Estimates for ideal, clean interfaces

Nb₃Si(110) (P4₂/n)/SiO₂(10-10) (P3₂21) interface; estimated r2SCAN+rVV10 (remark: this method failed a lab check: work of separation); ideal work of separation (W_sep) 3.6 J/m2
TbAs(100) (Fm-3m)/BaMoO₃(100) (Pm-3m) interface; estimated r2SCAN+rVV10; ideal work of separation (W_sep) 2.4 J/m2
LuMg(110) (Pm-3m)/CuI(110) (F-43m) interface; estimated r2SCAN+rVV10 (remark: this method failed a lab check: work of separation); ideal work of separation (W_sep) 1.5 J/m2
P-3m1 SnS2(0001) on P42/mnm GeO2(100); estimated r2SCAN+rVV10; ideal work of separation (W_sep) 0.17 J/m2
W(110) (Im-3m)/Ge(100) (Fd-3m) interface; estimated r2SCAN+rVV10 (remark: this method failed a lab check: work of separation); ideal work of separation (W_sep) 2.78 J/m2
Rh(001)/Mo₂C(110) interface; estimated r2SCAN+rVV10 (remark: this method has passed no lab check, and failed one on pairs that react); separation work 4.98 J/m2
Fm-3m LaSe(100) on P4/nmm SrTiN2(001); estimated r2SCAN+rVV10 (remark: this method failed a lab check: work of separation); ideal work of separation (W_sep) 0.56 J/m2
BN(100) (F-43m)/BaO₂(001) (I4/mmm) interface; estimated r2SCAN+rVV10; ideal work of separation (W_sep) 2.57 J/m2
Pnnm NiSb2(101) on P63/mmc MnTe(10-10); estimated r2SCAN+rVV10 (remark: this method failed a lab check: work of separation); ideal work of separation (W_sep) 0.69 J/m2
Cu₂SnTe₃(010) (Imm2)/CaO(100) (Fm-3m) interface; estimated r2SCAN+rVV10 (remark: this method failed a lab check: work of separation); ideal work of separation (W_sep) 0.37 J/m2
TiSi₂(111) (Fddd)/NbIr₃(100) (Pm-3m) interface; estimated r2SCAN+rVV10; ideal work of separation (W_sep) 5.04 J/m2
NiGe(101) (Pnma)/TeO₂(110) (P4₁2₁2) interface; estimated r2SCAN+rVV10 (remark: this method failed a lab check: work of separation); ideal work of separation (W_sep) 0.83 J/m2
V₃Sb(110) (Pm-3n)/NbP(103) (I4₁md) interface; estimated r2SCAN+rVV10; ideal work of separation (W_sep) 4.64 J/m2
YGa₂(0001) (P6/mmm)/MoS₂(0001) (R3m) interface; estimated r2SCAN+rVV10 (remark: this method failed a lab check: work of separation); ideal work of separation (W_sep) 1.7 J/m2
V₃B₄(001) (Immm)/Ag₂GeS₃(100) (Cmc2₁) interface; estimated r2SCAN+rVV10 (remark: this method failed a lab check: work of separation); ideal work of separation (W_sep) 2.29 J/m2
PtTe(0001) (R-3m)/Pd₃Te₂(021) (Cmcm) interface; estimated r2SCAN+rVV10; ideal work of separation (W_sep) 1.09 J/m2